Estimates from a network trained on simulations (not first-principles results).

compound	method	remark	result
In0.6875Al0.3125As0.4375P0.5625/Zn0.5Hg0.5Se heterojunction (substrate: InP(001))	ML-HSE06 + spin-orbit coupling	this method failed a lab check	VBO (In0.6875Al0.3125As0.4375P0.5625 − Hg0.5Zn0.5Se) 0.10 eV
Fm-3m LiI(100) on I-42d CuInS2(110)	ML-r2SCAN+rVV10 with HSE06 band edges	-	VBO (LiI − CuInS2) -1.01 eV